At the ML-r²SCAN+U level, orthorhombic lanthanum orthochromite shows a zero point energy of 63 meV/atom. At the ML-DFT-r2SCAN level, CaCuGa₂ [Cmmm] shows a reflectance (650 nm) of 63 %.